monolayer antimonene on Pt(111) by ML-r2SCAN+rVV10 -> unrelaxed work of separation W$_{sep}$ 2.0 J/m^2
monoclinic YAgThTe$_4$ (space group P2/m) by ML-r2SCAN+rVV10 -> hole effective mass m$_p$* 0.6 mₑ
P4/nmm LiOH(001) on I-42d MgGeAs2(100) by ML-r2SCAN+rVV10 (remark: this method failed a lab check) -> work of separation (WoS) 0.3 J/m^2
amorphous Ni75Ta14Al11 oxide by ML-r2SCAN+rVV10 (remark: a learned potential made the glass) -> mass per unit volume 6.1 g cm⁻³
triclinic Rb$_2$PuCl$_6$ (space group P$\bar{1}$) by ML-r2SCAN+rVV10 and HSE06 -> total (electronic + ionic) dielectric constant 6.2
1L GaTe supported on Ca$_2$N by ML-r2SCAN+rVV10 -> unrelaxed work of separation W$_{sep}$ 1.5 J/m^2
triclinic Li$_2$PbMoCl$_8$ (space group P$\bar{1}$) by ML-r2SCAN+U+rVV10 -> hole effective mass m$_p$* 2.2 mₑ
β-Ga$_2$O$_3$–β-(Al$_x$Ga$_{1-x}$)$_2$O$_3$ (x = 0.75) heterointerface, pseudomorphic on β-Al$_{1.25}$In$_{0.5}$Ga$_{0.25}$O$_3$($\bar{2}$01) by an ML model of a dielectric-dependent hybrid + spin-orbit coupling (remark: this method failed a lab check) -> conduction band offset of β-Al$_{1.5}$Ga$_{0.5}$O$_3$ with respect to β-Ga$_2$O$_3$ 1.2 eV
amorphous Si–Y–Mg–O (19.7 at.% Si, 11.9 at.% Y, 5.6 at.% Mg and 62.8 at.% O) by ML-r2SCAN+rVV10 (remark: a learned potential made the glass) -> E 92 GPa
fluorite calcium difluoride(110) surface, from the bulk band edges by ML-HSE06 -> E$_{vac}$ − E$_{VBM}$ 8.7 eV
AlP–Zn$_{0.25}$Cd$_{0.125}$Mg$_{0.625}$Se heterointerface, pseudomorphic on InP(001) by ML-HSE06 + spin-orbit coupling (remark: this method failed a lab check) -> conduction band offset of Zn$_{0.25}$Cd$_{0.125}$Mg$_{0.625}$Se with respect to AlP 0.4 eV
hexagonal elemental bismuth (space group P6$_3$/mmc), Pd in dilute solid solution by ML-r2SCAN -> solution energy relative to the elemental solute 0.5 eV
amorphous Si51Al33Zr16 oxide by ML-r2SCAN (remark: a learned potential made the glass) -> static dielectric constant 6.8
ThSc3As4 (space group Cmmm), (010) surface by ML-r2SCAN+rVV10 -> surface energy 0.9 J/m^2
rhombohedral Sc$_5$RhIr$_4$(01$\bar{1}$5) surface (space group R$\bar{3}$m) by ML-r2SCAN -> work function Φ 3.7 eV
triclinic Bi$_2$PN(001) surface (space group P$\bar{1}$) by ML-RPBE -> RPBE adsorption energy of CO 0.0 eV